Estimated by a model fitted to DFT

estimated r2SCAN predicts that Cu migration by the vacancy mechanism in CdTe (F-43m) (zinc-blende, on Cd's site, paired with a vacancy of Cd, charge -2) has a migration barrier of 1.27 eV.
ML-r2SCAN predicts that gold migration by the interstitial mechanism in ZrO2 (P42/nmc) (tetragonal, charge +1) has a hopping barrier for long-range diffusion of 1.55 eV.